Surrogate-model predictions

Compound, Symmetry, System, Functional, Migration barrier [eV]
ZrO2, No. 14, "diffusion of interstitial iron, monoclinic, 2+ charge state", estimated HSE06, 3.23